Surrogate-model predictions

{"compound": "Ba3V2O8(0001) (R-3m) deposited on ScAl3N4(010) (Cm) [wurtzite (11-20)]", "method": "surrogate r2SCAN+rVV10", "W_sep [J/m2]": 0.82}
{"compound": "Pnnm CaCl2(110) on Pm-3m Sr3BiN(110)", "method": "surrogate r2SCAN+rVV10", "W_sep [J/m2]": 0.37}
{"compound": "Ni2Si(100) (Pnma) deposited on TeO2(110) (P41212)", "method": "surrogate r2SCAN+rVV10", "remark": "this method failed a lab check: work of separation", "W_sep [J/m2]": 1.62}
{"compound": "WB2(0001) (P63/mmc) deposited on K2PdCl4(100) (P4/mmm)", "method": "surrogate r2SCAN+rVV10", "remark": "this method failed a lab check: work of separation", "W_sep [J/m2]": 0.26}
{"compound": "Au(100) (Fm-3m) deposited on TiPtSn(100) (F-43m)", "method": "surrogate r2SCAN+rVV10", "remark": "this method failed a lab check: work of separation", "W_sep [J/m2]": 2.58}
{"compound": "Pt2Ge3(100) (Pnma) deposited on CuTe(001) (Pmmn)", "method": "surrogate r2SCAN+rVV10", "W_sep [J/m2]": 1}
{"compound": "LaGa2(0001) (P6/mmm) deposited on NbRh3(110) (Pm-3m)", "method": "surrogate r2SCAN+rVV10", "W_sep [J/m2]": 3.95}
{"compound": "SiTe2(0001) (P-3m1) deposited on Au(111) (Fm-3m)", "method": "surrogate r2SCAN+rVV10", "W_sep [J/m2]": 1.04}
{"compound": "Y4C5(110) (Pbam) deposited on CdS(11-20) (P63mc)", "method": "surrogate r2SCAN+rVV10", "remark": "this method failed a lab check: work of separation", "W_sep [J/m2]": 1.33}
{"compound": "Nb3Au(100) (Pm-3n) deposited on Cu6Sn5(001) (C2/c)", "method": "surrogate r2SCAN+rVV10", "W_sep [J/m2]": 3.27}
{"compound": "CdZnTe2(100) (P-4m2) [zincblende (110)] deposited on Ge(110) (Fd-3m)", "method": "surrogate r2SCAN+rVV10", "W_sep [J/m2]": 0.97}
{"compound": "Pm-3n Nb3Sn(100) on Im-3m Na(100)", "method": "surrogate r2SCAN+rVV10", "W_sep [J/m2]": 1.18}
{"compound": "Bi2Al4O9(010) (Pbam) deposited on SnO2(100) (P42/mnm)", "method": "surrogate r2SCAN+rVV10", "W_sep [J/m2]": 0.56}
{"compound": "SrPd5(11-21) (P6/mmm) deposited on Zr2InN(0001) (P63/mmc)", "method": "surrogate r2SCAN+rVV10", "W_sep [J/m2]": 4.14}
{"compound": "TaMoN(001) (P4/nmm) deposited on BiTi8O7(010) (Cmmm)", "method": "surrogate r2SCAN+rVV10", "W_sep [J/m2]": 1.93}
{"compound": "TbN(100) (Fm-3m) deposited on MgBe2N2(0001) (P-3m1)", "method": "surrogate r2SCAN+rVV10", "W_sep [J/m2]": 1.13}
{"compound": "CuAl2(211) (I4/mcm) deposited on Sc2C(0001) (P-3m1)", "method": "surrogate r2SCAN+rVV10", "W_sep [J/m2]": 2.84}
{"compound": "I4/mmm ZrH2(112) on P-3m1 CaMg2Bi2(10-11)", "method": "surrogate r2SCAN+rVV10", "remark": "this method failed a lab check: work of separation", "W_sep [J/m2]": 1.25}
{"compound": "Sn(110) (I41/amd) deposited on ZrIr3(100) (Pm-3m)", "method": "surrogate r2SCAN+rVV10", "W_sep [J/m2]": 3.87}
{"compound": "Fm-3m CaTe(100) on Pm-3m CsHgF3(100)", "method": "surrogate r2SCAN+rVV10", "W_sep [J/m2]": 1.61}
{"compound": "R-3m BaGeF6(11-20) on Pnnm CaBr2(100)", "method": "surrogate r2SCAN+rVV10", "W_sep [J/m2]": 0.37}
{"compound": "YbSi2(10-11) (P6/mmm) deposited on LiNbO2(0001) (P63/mmc)", "method": "surrogate r2SCAN+rVV10", "remark": "this method failed a lab check: work of separation", "W_sep [J/m2]": 0.63}
{"compound": "Te2O5(10-1) (P21) deposited on Ge4As2Te7(0001) (R-3m)", "method": "surrogate r2SCAN+rVV10", "W_sep [J/m2]": 0.31}
{"compound": "ScNi2(110) (Fd-3m) deposited on CuI(110) (F-43m)", "method": "surrogate r2SCAN+rVV10", "remark": "this method failed a lab check: work of separation", "W_sep [J/m2]": 1.84}